Neural-network predictions for materials that may not exist (not simulated directly)

We ran ML-r2SCAN on a V_O (q = 0) center in tetragonal lanthanum titanium platinum oxide LaTiPt3O3 (space group I41md) (oxygen chemical potential at its upper limit) and found that its energy of formation is 4.47 eV.
We ran ML-r2SCAN on a V_P (q = 0) center in triclinic C4H7NO6P2S2 (space group P-1) (phosphorus chemical potential at its upper limit) and found that its energy of formation is 5.81 eV.
When a neutral O vacancy in Sc7Cr3Co3Si2O22 (space group P4122) (O-rich) is calculated with ML-r2SCAN, the energy of formation is 5.50 eV.
When a V_S (q = 0) center in tetragonal copper magnesium titanium sulfide Cu2MgTiS4 (space group I-42m) (sulfur chemical potential at its upper limit) is calculated with ML-r2SCAN, the energy of formation is 3.80 eV.